rhodarsenide (Rh2As); ML-r²SCAN; plasma frequency 2.80 eV